A fitted model's guesses (not calculations).

* P4/nmm BaHfN2(001) on Pmc21 ScAlN2(100) [wurtzite (11-20)]: ML-r2SCAN+rVV10 with HSE06 band edges valence band offset of BaHfN$_2$ with respect to ScAlN$_2$ 0.5 eV
* P21/m ZrS3(001) on Fddd Sc2S3(001): ML-r2SCAN+rVV10 with HSE06 band edges valence band offset of ZrS$_3$ with respect to Sc$_2$S$_3$ -1.2 eV
* P212121 BaSiO3(001) on I-42d ZnGeAs2(100): ML-r2SCAN+rVV10 with HSE06 band edges valence band offset of BaSiO$_3$ with respect to ZnGeAs$_2$ -3.6 eV
* Ca$_2$PI(10-14)/SrBiO$_3$(010) heterostructure: ML-r2SCAN+rVV10 with HSE06 band edges valence band offset of Ca$_2$PI with respect to SrBiO$_3$ 0.3 eV
* YSF(10-10)/4H SiC(11-20) heterostructure: ML-r2SCAN+rVV10 with HSE06 band edges valence band offset of YSF with respect to SiC -0.9 eV
* CdSnAs$_2$(110)/RbLuSe$_2$(10-14) heterostructure: ML-r2SCAN+rVV10 with HSE06 band edges valence band offset of CdSnAs$_2$ with respect to RbLuSe$_2$ 0.6 eV
* Fm-3m LiI(111) on I4mm BaSrTi2O6(110) [perovskite (100)]: ML-r2SCAN+rVV10 with HSE06 band edges valence band offset of LiI with respect to BaSrTi$_2$O$_6$ 1.9 eV
* CaS(100)/MgTe(10-10) heterostructure: ML-r2SCAN+rVV10 with HSE06 band edges valence band offset of CaS with respect to MgTe -0.8 eV